Formula; Symmetry; Theory; Result
LaRhO3; Pnma; ML-r2SCAN meta-GGA; electron band mass 2.2 mₑ
Ge2FeRuO6; R3; ML-r2SCAN+U; elastic shear modulus 73 GPa